Estimated by a model fitted to DFT

cubic TmN(100)/trigonal MgBr$_2$(0001) stack
functional: estimated r2SCAN+rVV10
work per unit area to separate the interface into two free surfaces: 0.3 J/m²

hexagonal MoP(10$\bar{1}$0)/rhombohedral Bi$_3$Se$_4$(0001) stack
functional: estimated r2SCAN+rVV10
work per unit area to separate the interface into two free surfaces: 0.7 J/m²

cubic Ta(110)/cubic CdTe(111)B stack
functional: estimated r2SCAN+rVV10
remark: this method failed a lab check: work of separation
work per unit area to separate the interface into two free surfaces: 2.3 J/m²

cubic Ag(110)/tetragonal CuInSe$_2$(103) stack
functional: estimated r2SCAN+rVV10
remark: this method failed a lab check: work of separation
work per unit area to separate the interface into two free surfaces: 1.2 J/m²

orthorhombic PtO$_2$(010)/tetragonal ZnF$_2$(100) stack
functional: estimated r2SCAN+rVV10
work per unit area to separate the interface into two free surfaces: 2.4 J/m²

Fm-3m ScSe(100) on Im-3m Na(100)
functional: estimated r2SCAN+rVV10
work per unit area to separate the interface into two free surfaces: 0.4 J/m²

cubic GdSb(100)/hexagonal GdInO$_3$(10$\bar{1}$0) stack
functional: estimated r2SCAN+rVV10
remark: this method failed a lab check: work of separation
work per unit area to separate the interface into two free surfaces: 1.2 J/m²

cubic TiRu(111)/hexagonal Zr$_3$Al$_3$C$_5$(0001) stack
functional: estimated r2SCAN+rVV10
work per unit area to separate the interface into two free surfaces: 3.4 J/m²